Output of a DFT surrogate (not first-principles results).

ML-DFT (r2SCAN) run on nickel-cobalt-boron glass (79 at.% Ni, 10 at.% Co and 11 at.% B) (remark: a learned potential made the glass; the modulus is about 15% above a fully relaxed glass's) finished: Young modulus = 129 GPa
ML-DFT (r2SCAN) run on Ge1 O7 Ta2 [No. 72] finished: static dielectric constant κ = 28
ML-DFT (r2SCAN) run on Ba2MgZnSi2O8 [P2/c] finished: electronic dielectric constant = 3.1
ML-r2SCAN with HSE06 band edges run on film of Pt2Ge on ZnO(000-1) (remark: this method failed a lab check) finished: n-SBH = 0.3 eV
ML-DFT (r2SCAN) run on Ce1 N1 P1 Zn1 [No. 166] finished: estimated electronic band gap = 0.6 eV
ML-hybrid DFT (HSE06) run on Br6 Ga1 In2 La1 [No. 146] finished: estimated electronic band gap = 3.6 eV
ML-r2SCAN+rVV10 with HSE06 band edges run on YB12(110) (Fm-3m) contact on AgAlO2(10-10) (P63/mmc) (remark: this method failed a lab check) finished: n-SBH = 0.8 eV
ML-r2SCAN+rVV10 run on bilayer CdAlGaS4 (remark: this method failed a lab check) finished: work of adhesion (W_ad) = 0.28 J/m^2